These calculated values have been blurred a little, so none is exact

{"compound": "α-quartz GeO2", "space_group": "#152", "system": "lanthanum hopping between interstitial positions, +3 charge state", "method": "approximate HSE06", "E_mig along [0 0 1] [eV]": 0.51}